These calculated values have been blurred a little, so none is exact

monoclinic HfO2, W substituting for Hf and the La-on-Hf substitution side by side
functional: approximate HSE06
transition level above valence band (+2/+1): 0.14 eV

silicon, complex of a single N atom replacing Si and the Se-on-Si substitution at nearest-neighbour separation
functional: approximate HSE06
binding energy (positive if they attract) (N_Si(0) + Se_Si(+1) → N_Si–Se_Si(+1)): 2.51 eV